ML-r²SCAN+rVV10 predicts that Zn19Si81 glass (remark: a learned potential made the glass) has a formation energy of 0.20 eV/atom. ML-r²SCAN+rVV10 predicts that SiBMgON glass (33.9 at.% Si, 1.1 at.% B, 1.1 at.% Mg, 50.5 at.% O and 13.4 at.% N) (remark: a learned potential made the glass) has a formation energy of -2.47 eV/atom. ML-r²SCAN+rVV10 predicts that Ge74P4H22 glass (2.162 g/cc) (remark: a learned potential made the glass) has a formation energy of 0.27 eV/atom. ML-r²SCAN+rVV10 gives amorphous Zr27B24Ca29H20 at 1.835 g/cm³ (remark: a learned potential made the glass) a formation energy of -0.21 eV/atom. ML-r²SCAN+rVV10 gives (Ta2O5)0.408(SiO2)0.437(ZrO2)0.155 glass (remark: a learned potential made the glass) a formation energy of -3.06 eV/atom. ML-r²SCAN+rVV10 predicts that amorphous As11Te43Se46 (remark: a learned potential made the glass) has a formation energy of 0.08 eV/atom. ML-r²SCAN predicts that amorphous Co70B25Cr5 (remark: a learned potential made the glass) has a formation energy of 0.03 eV/atom. ML-r²SCAN+rVV10 predicts that amorphous As14In4Te72Se10 (remark: a learned potential made the glass) has a formation energy of 0.06 eV/atom. ML-r²SCAN gives amorphous Ti57Cu28Si15 (remark: a learned potential made the glass) a formation energy of -0.20 eV/atom. ML-r²SCAN+rVV10 predicts that As49Sb21Se30 glass (remark: a learned potential made the glass) has a formation energy of 0.01 eV/atom. ML-r²SCAN gives amorphous Mo70Ni19B11 (remark: a learned potential made the glass) a formation energy of 0.16 eV/atom. ML-r²SCAN gives glassy Ta52Cu24P24 (remark: a learned potential made the glass) a formation energy of -0.27 eV/atom. ML-r²SCAN predicts that W47P16N37 glass (remark: a learned potential made the glass) has a formation energy of -0.11 eV/atom. ML-r²SCAN+rVV10 predicts that (La2O3)0.458(Nb2O5)0.237(TiO2)0.305 glass (remark: a learned potential made the glass) has a formation energy of -3.49 eV/atom. ML-r²SCAN+rVV10 predicts that (B2O3)0.81(Bi2O3)0.19 glass (remark: a learned potential made the glass) has a formation energy of -2.28 eV/atom. ML-r²SCAN+rVV10 predicts that amorphous In84Hf16 oxide (remark: a learned potential made the glass) has a formation energy of -2.14 eV/atom.